Surrogate-model predictions

hexagonal lanthanum oxide (P-3m1), I-Sr pair (IO–SrLa) by ML-predicted HSE06 -> complex binding energy (I_O••••• + Sr_La• -> (I_O-Sr_La)••••••, > 0 is attractive) 1.1 eV
2H-tungsten diselenide (P6_3/mmc), Zr-Na pair (Zr_W–Na_i) by ML-predicted HSE06 -> complex binding energy (neutral defects, > 0 is attractive) 1.76 eV
zinc-blende GaAs (F-43m), Sc on Ga's site next to Sn on Ga's site by ML-HSE06 -> complex binding energy (neutral defects, > 0 is attractive) 0 eV
rock-salt magnesium oxide, vacancy-assisted diffusion of substitutional Re on Mg sites, charge state -1 by surrogate HSE06 -> migration barrier 3.03 eV
rhombohedral LaAlO3 (R-3c), Ga on Al's site next to interstitial Co by ML-estimated HSE06 -> complex binding energy (p-type limit, EF = Ev, > 0 is attractive) 0.03 eV
zinc-blende ZnSe, vacancy-assisted diffusion of substitutional Sr on Zn sites, charge state -2 by estimated r2SCAN -> migration barrier 1.85 eV
corundum (alumina), C-Se pair (CO–SeO) by ML-predicted HSE06 -> complex binding energy (neutral defects, > 0 is attractive) 1.3 eV
monoclinic hafnium oxide, Ba-La pair (BaHf–LaHf) by estimated HSE06 (remark: shallow levels aren't counted) -> (+/0) level relative to the valence band maximum 0.48 eV
anatase (titanium dioxide), Mg-Cu pair (Mg_Ti–Cu_i) by ML-HSE06 (remark: shallow levels aren't counted) -> (0/-) level relative to the valence band maximum 2.37 eV
HfSiO4 (I41/amd), Mg on Hf's site next to Si on Hf's site by ML-HSE06 -> complex binding energy (p-type limit, EF = Ev, > 0 is attractive) 0.48 eV
bixbyite indium oxide, Be-Ga pair (BeIn–GaIn) by ML-HSE06 -> complex binding energy (EF = Ev + Eg/2, > 0 is attractive) -0.01 eV
SiC (F-43m), As migration by the vacancy mechanism, 3C, on C's site, paired with a vacancy of C, charge 0 by surrogate HSE06 -> migration barrier 5.09 eV